About these data: all values are estimated by a machine-learned model of the named method and are neither calculated nor measured. Some random noise has been added.

In the surrogate r2SCAN+rVV10 description of Pt (111) in contact with PtCoO<sub>2</sub> (01-12) across an interface containing an amount of magnesium equivalent to 0.73 ML (remark: this method has passed no lab check, and failed one on pairs that react), the relaxed separation energy per unit area is 3.4 J/m².
With surrogate DFT-HSE06, the E<sub>bind</sub> (energy released on pairing) for neutral defects for the H<sub>Se</sub>–Nb<sub>Zn</sub> complex in zinc(II) selenide is 1.8 eV.
For reference, the surrogate DFT-r2SCAN segregation energy (negative when the best interface site is more stable than a site inside the semiconductor) for TaRh<sub>3</sub> on Si (100) with the nitrogen-on-Si substitution at the interface (remark: an idealized interface) is -3.1 eV.
Based on surrogate DFT-HSE06, the binding energy (neutral pair from neutral constituents, energy cost of separating the pair) for the (Mo(Si) + Mn(i)) complex in Si-I is estimated at about 2.22 eV.
Property: interstitial-to-cluster binding energy; system: a monovacancy with four Al substituted in its first shell in diamond-cubic Ge (Fd-3m) with one platinum atom in an interstitial position attached (remark: all defects neutral); surrogate DFT-HSE06 value: 4.2 eV.
System: interstitial palladium at the boundary between Si (111) and a film of Pt (remark: an idealized interface); functional: surrogate DFT-r2SCAN; segregation energy per dopant atom: -2.53 eV.
For reference, the surrogate DFT-r2SCAN work of separation for a layer of Pb (111) on a substrate of baddeleyite-structured ZrO<sub>2</sub> (-111) with a sheet density of 7.5e14 aluminum atoms per cm² sandwiched between them (remark: not checked against measurements) is 0.83 J/m².
Method: surrogate DFT-HSE06; property: E_bind for neutral pair from neutral constituents (energy cost of separating the pair); structure: the cobalt-manganese pair (Co_Al–Mn_La) in rhombohedral lanthanum aluminate (R-3c); value: about 0.4 eV.
In the surrogate r2SCAN+rVV10 description of the Bi (0001)/Mo-terminated SrMoO<sub>3</sub> (001) boundary decorated with chlorine at 1.83 monolayer coverage (remark: this method has passed no lab check, and failed one on pairs that react), the work of separation is about 1.0 J/m².
The predicted association energy (isolated defects minus complex) for neutral pair from neutral constituents for Ni substituting for Ge neighboring vanadium substituting for Ge in zinc-blende Si₀.₅Ge₀.₅ (an ordered alloy), using surrogate DFT-HSE06, is 1.3 eV.
As for Re (0001) bonded to baddeleyite-structured ZrO<sub>2</sub> (-111) with boron at a coverage of 1/3 ML in between (remark: this method failed a lab check: a work of adhesion's change between two substrates), the work of separation after relaxation with surrogate r2SCAN+rVV10 comes out at 1.5 J/m².
For the vanadium interstitial at the buried interface of CaSi-covered Ge (110) (remark: an idealized interface), the surrogate DFT-r2SCAN segregation energy per dopant atom is -1.4 eV.
Next is Cd on Ga's site next to Zn on Ga's site in wurtzite GaN (P63mc), where surrogate DFT-HSE06 puts the binding energy (positive if they attract) (between neutral defects) at 1.0 eV.
